Formula; Symmetry; Theory; Remark; Result
PbSnO3/LaAlO3 heterostructure grown on SrZr0.75Sn0.25O3(001); -; an ML model of a dielectric-dependent hybrid + SOC; this method failed a lab check; electron barrier from the first layer into the second layer 1.58 eV
Ca4ZrNb2PtO12; I4_1/acd; ML-r²SCAN+U; -; electron band mass 0.94 mₑ
β-Al0.5In0.5GaO3/β-Al1.5Ga0.5O3 on β-Ga2O3(−201); -; an ML model of a dielectric-dependent hybrid + SOC; this method failed a lab check; hole barrier from the first layer into the second layer 0.77 eV
WIr/diamond (111) Schottky junction; -; ML-r²SCAN with HSE06 band edges; this method failed a lab check; n-type SBH 4.42 eV
YPd2(11-22) surface; P6_3/mmc; ML-r²SCAN+rVV10; -; electron work function 3.68 eV
ZnInTiN3(001) surface; Cmcm; ML-r2SCAN meta-GGA; -; specific surface energy 1.10 J/m2
La2Sc2Ga5Si3; Cm; ML-r2SCAN meta-GGA; -; plasma frequency 3.19 eV
amorphous (TiO2)0.817(La2O3)0.183; -; ML-r²SCAN with HSE06's shift; "a learned potential made the glass; this method failed a lab check"; estimated optical band gap Eg from the Tauc plot 4.29 eV
RbPb26HSe26(100) surface; Fm-3m; ML-r2SCAN meta-GGA; -; ionisation energy 4.65 eV
K4RhVCl12; P4/mmm; ML-r²SCAN+rVV10; -; electron band mass 2.8 mₑ
MgSn2F9; P-1; ML-HSE06 hybrid DFT; -; high-frequency dielectric constant ε∞ 2.24
Cu8S2Al; P-1; ML-r2SCAN meta-GGA; -; estimated energy band gap 0.00 eV